The following values are all machine-learning estimates of the named functional's results, rather than calculations or measurements. Some random noise has been added.

The ML-predicted HSE06 value of the E_bind (positive if bound) for neutral pair from neutral constituents for an Ag–Ni defect pair (Ag_{i}–Ni_{Ge}) in Ge (germanium) is 1.6 eV.
[ML-predicted HSE06] The association energy (positive means attraction) for neutral defects for the titanium-vacancy pair (Ti(i)–V(Ce)) in fluorite CeO2 is about 7.5 eV.
[ML-predicted r²SCAN] The best-site segregation energy (interface minus semiconductor interior) for the Sc interstitial at the interface between NiSi2 and SiGe(110) (remark: an idealized interface) is about -2.10 eV.
The ML-predicted HSE06 Eb (isolated defects minus complex) for neutral defects for a nearest-neighbor Sc_i–As_N pair in h-BN is about 1.14 eV.
The ML-predicted HSE06 value of the pair binding energy (energy released on pairing) for neutral pair from neutral constituents for interstitial Pd next to interstitial vanadium in zinc blende gallium phosphide (F-43m) is 1.2 eV.
At the ML-predicted HSE06 level, the association energy (neutral defects, positive if bound) for a Sb–Cu defect pair (Sb_N–Cu_i) in zinc-blende BN is about 0.2 eV.
Applied to Cu(111) on N-terminated TaN(10-12) (tungsten carbide structure) with 13.6 atoms/nm² of Cr trapped beneath the film (remark: this method has passed no lab check, and failed one on pairs that react), ML-predicted r²SCAN+rVV10 gives the work of separation (relaxed separated slabs minus the joined interface, per unit area, with the impurity on its preferred side) as 3.8 J/m².
For a substitutional Se atom at the interface between ErSi (CrB type) and Ge(001) (remark: an idealized interface), ML-predicted r²SCAN gives the dopant segregation energy (best interface site relative to the semiconductor interior, negative if the interface is preferred) as -2.72 eV.
If you need the segregation energy for interstitial Fe placed at the HfN-on-Si(110) interface (remark: an idealized interface), ML-predicted r²SCAN gives -1.6 eV.
In the ML-predicted HSE06 description of Si on the O site paired with Bi on the O site (Si_O–Bi_O) in cubic scandium(III) oxide, the Eb (neutral defects, isolated defects minus complex) is 1.5 eV.
The neutral-interstitial binding energy obtained with ML-predicted HSE06 for diamond cubic Si (Fd-3m) containing the Mo interstitial attached to a vacancy decorated with one Te on adjacent substitutional sites is about 3.1 eV.
According to ML-predicted HSE06, the binding energy (positive if they attract) (between neutral defects) for Ba on Ge's site next to Si on Ge's site in diamond-cubic Ge (Fd-3m) equals -0.12 eV.
In this work, the binding energy Eb (energy released on pairing) for neutral defects for Cl on Ge's site next to Ru on Ge's site in diamond-cubic Ge (Fd-3m) at the ML-predicted HSE06 level is 1.62 eV.
The ML-predicted r²SCAN segregation energy per atom (most stable interface position minus a position inside the semiconductor) for one Ag atom in an interstitial position at the interface of Si(001) with an overlayer of a-Zr0.6Tm0.4O1.54N0.17 (remark: an idealized interface; a learned potential made the glass) is -2.82 eV.
